Surrogate-model predictions

formula, functional, remark, work of separation (WoS) [J m-2]
BaSi2O5 (100) with a Ni (111) overlayer, ML-predicted r2SCAN+rVV10, this method failed a lab check: work of separation, 0.34
I4/mmm Bi2O2Se(101) on I41/amd BaCu2O2(112), ML-predicted r2SCAN+rVV10, -, 0.81
Sr3Ti2O7 (001) with a CuBSe2 (101) overlayer, ML-predicted r2SCAN+rVV10, -, 0.65
TiAlN2 (001) [rock salt (100)] with a Cu (111) overlayer, ML-predicted r2SCAN+rVV10, -, 2.34
SrMg (100) with a CoGa (110) overlayer, ML-predicted r2SCAN+rVV10, -, 2.26
hexagonal C (0001) with an YPd3 (111) overlayer, ML-predicted r2SCAN+rVV10, -, 0.65
CdTe (111)A with a Ni3N (0001) overlayer, ML-predicted r2SCAN+rVV10, this method failed a lab check: work of separation, 1.77
R-3c Ga2O3(01-12) on P-43m Cu3NbS4(110), ML-predicted r2SCAN+rVV10, -, 0.75